Estimated by a model fitted to DFT

Calculations on Cd on Hf's site next to Sn on Hf's site in monoclinic HfO2 with ML-estimated HSE06 yield a binding energy (attraction positive) for Cd_Hf(+1) + Sn_Hf(0) → Cd_Hf–Sn_Hf(+1) of 0.2 eV. With ML-predicted HSE06, we obtain for one As atom in place of a host O atom adjacent to substitutional Si on the Zr site in monoclinic ZrO2 a neutral binding energy of 1.69 eV.